Surrogate-model predictions

{"formula": "P-6m2 MoC(10-10) on P-3m1 CaZn2P2(0001)", "xc": "ML-r2SCAN+rVV10", "remark": "this method failed a lab check: work of separation", "interfacial work of separation [J/m2]": 1.47}
{"formula": "TbHg (110)/CoB (110)", "xc": "ML-r2SCAN+rVV10", "interfacial work of separation [J/m2]": 3.37}
{"formula": "PtCoO2 (01-12)/BaPd (010)", "xc": "ML-r2SCAN+rVV10", "interfacial work of separation [J/m2]": 1.55}
{"formula": "TiB (001)/BaBiO3 (111)", "xc": "ML-r2SCAN+rVV10", "remark": "this method failed a lab check: work of separation", "interfacial work of separation [J/m2]": 4.27}
{"formula": "CdZnTe2 (100) [zincblende (110)]/La2Zr2O7 (110)", "xc": "ML-r2SCAN+rVV10", "interfacial work of separation [J/m2]": 0.42}
{"formula": "Tl (0001)–Si-terminated X1 oxyorthosilicate-structured La2SiO5 (010) interface", "xc": "ML-r2SCAN+rVV10", "remark": "this method failed a lab check: a work of adhesion's change between two substrates", "interfacial work of separation [J/m2]": 0.45}
{"formula": "NbIr3 (100)/YP (100)", "xc": "ML-r2SCAN+rVV10", "interfacial work of separation [J/m2]": 3.89}
{"formula": "4H SiC (11-20)/Cr2O3 (01-12)", "xc": "ML-r2SCAN+rVV10", "interfacial work of separation [J/m2]": 3.68}
{"formula": "ScAl3 (100)/cubic ZrO2 (110)", "xc": "ML-r2SCAN+rVV10", "remark": "this method failed a lab check: work of separation", "interfacial work of separation [J/m2]": 1.39}
{"formula": "Os (0001)/ZnSiO3 (100)", "xc": "ML-r2SCAN+rVV10", "remark": "this method failed a lab check: work of separation", "interfacial work of separation [J/m2]": 1.35}
{"formula": "Pm-3m TaIr3(111) on Pm-3m NbRh3(100)", "xc": "ML-r2SCAN+rVV10", "interfacial work of separation [J/m2]": 5.47}
{"formula": "Ni3N (0001)/PbTi3O7 (001)", "xc": "ML-r2SCAN+rVV10", "remark": "this method failed a lab check: work of separation", "interfacial work of separation [J/m2]": 1.67}
{"formula": "CuAu3 (100)/Nb5Te4 (110)", "xc": "ML-r2SCAN+rVV10", "interfacial work of separation [J/m2]": 1.49}
{"formula": "La3TaO7 (110)/LiC (101)", "xc": "ML-r2SCAN+rVV10", "interfacial work of separation [J/m2]": 0.75}
{"formula": "Cd(0001) on TiAl-ended Ti3AlC(111) (antiperovskite structure)", "xc": "ML-r2SCAN+rVV10", "remark": "this method has passed no lab check, and failed one on pairs that react", "interfacial work of separation [J/m2]": 2.16}
{"formula": "Pd2Si (0001)/NdGa2 (0001)", "xc": "ML-r2SCAN+rVV10", "interfacial work of separation [J/m2]": 2.9}
{"formula": "Hf3Ge (100)/CaO (100)", "xc": "ML-r2SCAN+rVV10", "remark": "this method failed a lab check: work of separation", "interfacial work of separation [J/m2]": 1.15}
{"formula": "Sr3V2O8 (0001)/BaO (100)", "xc": "ML-r2SCAN+rVV10", "interfacial work of separation [J/m2]": 0.67}
{"formula": "InGaAs2 (100) [zincblende (110)]/Ba3MgNb2O9 (11-20)", "xc": "ML-r2SCAN+rVV10", "interfacial work of separation [J/m2]": 0.99}
{"formula": "TiAl (110)/TeO2 (100)", "xc": "ML-r2SCAN+rVV10", "remark": "this method failed a lab check: work of separation", "interfacial work of separation [J/m2]": 3.92}
{"formula": "Ir2P (110)/FeSi (110)", "xc": "ML-r2SCAN+rVV10", "remark": "this method failed a lab check: work of separation", "interfacial work of separation [J/m2]": 3.53}
{"formula": "Re (0001)–wolframite-structured MgWO4 (010) interface", "xc": "ML-r2SCAN+rVV10", "remark": "this method failed a lab check: a work of adhesion's change between two substrates", "interfacial work of separation [J/m2]": 1.1}
{"formula": "Pnma SrCaSn(100) on I-42m Cu2ZnGeS4(103)", "xc": "ML-r2SCAN+rVV10", "interfacial work of separation [J/m2]": 1.51}
{"formula": "Cu (100)/Rh2P (111)", "xc": "ML-r2SCAN+rVV10", "interfacial work of separation [J/m2]": 2.68}